Estimates for ideal, clean interfaces

formula	method	remark	work of separation W_sep [J/m2]
orthorhombic Sr3Sn2O7(100) with an orthorhombic In4Se3(010) overlayer	surrogate r2SCAN+rVV10	-	0.4
Mo(110)–rock salt-structured VN(110) interface	surrogate r2SCAN+rVV10	this method has passed no lab check, and failed one on pairs that react	4.3
hexagonal LiO(10-12) with a tetragonal TaMoN(001) overlayer	surrogate r2SCAN+rVV10	this method failed a lab check: work of separation	4.5
cubic NiMnSb(111) with a cubic Na(100) overlayer	surrogate r2SCAN+rVV10	-	1.1